a-Zr67Pt5Si9P19 (at.%) by ML-r2SCAN (remark: a learned potential made the glass) → ΔEf -0.80 eV atom⁻¹
non-crystalline As13Te20Se67 (at.%) by ML-r2SCAN+rVV10 (remark: a learned potential made the glass) → ΔEf 0.07 eV atom⁻¹
non-crystalline (SrO)0.78(Ta2O5)0.13(TiO2)0.09 by ML-r2SCAN+rVV10 (remark: a learned potential made the glass) → ΔEf -3.23 eV atom⁻¹
amorphous Mg66Si28Ge6 oxynitride with 21% N by ML-r2SCAN+rVV10 (remark: a learned potential made the glass) → ΔEf -2.48 eV atom⁻¹